Rough figures, taken from calculations and perturbed at random.

Approximate DFT-r2SCAN | Rh solute in Ta at 400 K | grain-boundary segregation free energy ΔG_seg | -0.32 eV
For Sc solute in Ni at 850 K, we find the approximate DFT-r2SCAN grain-boundary segregation free energy ΔG_seg to be about -1.0 eV.
The approximate DFT-r2SCAN functional places the grain-boundary segregation free energy ΔG_seg for Cu solute in Ni at 600 K at -0.17 eV.
Approximate DFT-r2SCAN predicts the grain-boundary segregation free energy ΔG_seg for Mg in Au at 900 K to be about -0.08 eV.
The table lists the approximate DFT-r2SCAN grain-boundary segregation free energy ΔG_seg for S solute in Ru at 650 K as about -1.52 eV.
With exchange and correlation described by approximate DFT-r2SCAN, the grain-boundary segregation free energy ΔG_seg for Rh in Ti at 800 K is about -0.54 eV.
For W in Rh at 600 K, the approximate DFT-r2SCAN grain-boundary segregation free energy ΔG_seg is -0.29 eV.
If you need the grain-boundary segregation free energy ΔG_seg for Cu solute in Co at 650 K, approximate DFT-r2SCAN gives about -0.32 eV.
The value we adopt for the approximate DFT-r2SCAN grain-boundary segregation free energy ΔG_seg of Ga solute in Pt at 800 K is -0.32 eV.
The value we adopt for the approximate DFT-r2SCAN grain-boundary segregation free energy ΔG_seg of Te solute in Pd at 700 K is -0.6 eV.
In the approximate DFT-r2SCAN description of Au solute in Al at 750 K, the grain-boundary segregation free energy ΔG_seg is about -0.37 eV.
Modelling Bi solute in Cu at 600 K with approximate DFT-r2SCAN, one finds that the grain-boundary segregation free energy ΔG_seg is about -0.8 eV.
Question: For Ta in Ti at 850 K, what is the grain-boundary segregation free energy ΔG_seg in approximate DFT-r2SCAN? Answer: about -0.48 eV.
We report the approximate DFT-r2SCAN grain-boundary segregation free energy ΔG_seg for Sr solute in Ag at 800 K as -0.9 eV.
